Crystal & Space group & System & Method & Result \\
\hline
V2MgO7 & #4 & T/K = 300 & ML-r2SCAN+U & lattice thermal diffusivity 0.78 mm²/s \\
Ru9Ir3O20F8 & #2 & - & ML-r2SCAN+rVV10 & largest atomic moment 0.78 μB \\